Estimated by a model fitted to DFT

{"compound": "Pm-3m SrMg(110) on P42/mnm MnO2(110)", "method": "ML-predicted r2SCAN+rVV10", "remark": "this method failed a lab check: work of separation", "work of separation [J/m²]": 3.1}
{"compound": "P6/mmm YCu5(0001) on Fm-3m Co(111)", "method": "ML-predicted r2SCAN+rVV10", "work of separation [J/m²]": 3.7}
{"compound": "rock-salt KI(100) covered by cubic HfRu(100)", "method": "ML-predicted r2SCAN+rVV10", "remark": "this method failed a lab check: work of separation", "work of separation [J/m²]": 0.9}
{"compound": "marcasite-type CuSe₂(101) covered by hexagonal Be(0001)", "method": "ML-predicted r2SCAN+rVV10", "work of separation [J/m²]": 1.3}
{"compound": "spinel Co₃O₄(100) covered by tetragonal SrNb₄O₆(001)", "method": "ML-predicted r2SCAN+rVV10", "remark": "this method failed a lab check: work of separation", "work of separation [J/m²]": 3.6}
{"compound": "I4/mcm CoSn2(100) on Pm-3m NdHg(111)", "method": "ML-predicted r2SCAN+rVV10", "work of separation [J/m²]": 2.2}
{"compound": "P6/mmm TiB2(10-11) on Pnma LaYO3(100)", "method": "ML-predicted r2SCAN+rVV10", "remark": "this method failed a lab check: work of separation", "work of separation [J/m²]": 1.8}
{"compound": "hexagonal NbSe₂(0001) covered by tetragonal Ti₂N(110)", "method": "ML-predicted r2SCAN+rVV10", "work of separation [J/m²]": 3}
{"compound": "tetragonal VNi₃(112) covered by cubic YPt₃(111)", "method": "ML-predicted r2SCAN+rVV10", "work of separation [J/m²]": 4}
{"compound": "TiSi₂(001) (Cmcm) covered by body-centered tetragonal In(101)", "method": "ML-predicted r2SCAN+rVV10", "work of separation [J/m²]": 1.4}
{"compound": "orthorhombic NiSi(111) covered by α-Ti₃SiC₂(10-12)", "method": "ML-predicted r2SCAN+rVV10", "work of separation [J/m²]": 3.2}
{"compound": "orthorhombic Sb₂S₃(101) covered by fcc Rh(100)", "method": "ML-predicted r2SCAN+rVV10", "remark": "this method failed a lab check: work of separation", "work of separation [J/m²]": 2.8}